Machine-learning estimates, not calculations

- Sr2Ru3O10(10-1)/Co2MnSi(110): surrogate r2SCAN+rVV10 work of separation 3.09 J/m²